Estimates, from a fitted model

# ML-estimated bulk modulus K [GPa]; ML-estimated thermal conductivity [W m⁻¹ K⁻¹]; ML-estimated isotropic shear modulus [gigapascals]; ML-estimated Debye temperature [K]
Co2Fe4O9 [Pbam], 191 7.6 73 549
BaGa₉Fe₂, 73 5.6 42.3 303
Ti₃AlCP, 159 19.8 114 653
Li₂MnReO₄, 113 3.72 63 454
Na₂ZnGa₆S₁₁, 36.5 1.80 18.9 277
Zn₀.₈₇Mg₀.₁₃Se, 62 4.73 26.1 268
Hf₀.₅₆Eu₀.₄₄B, 101 14.8 69 329
CeIn₅Si [P4/mmm, tetragonal], 61 21.8 27.7 196
YPt₅, 200 29.0 87 279
PrSi₄Ru₆, 205 13.2 101 420
Ce5GaAs [P4/mmm], 39.2 1.04 22.6 183
EuTeO₄, 107 3.24 49.4 349
Cu₂S₀.₉W₀.₁O₅ [C2/m, monoclinic], 61 2.32 30.7 365
V0.7Se0.3, 123 5.2 65 400
MgGa2C2, 124 10.4 80 538
LiAg₃Ge₂O₆, 84 1.17 20.7 266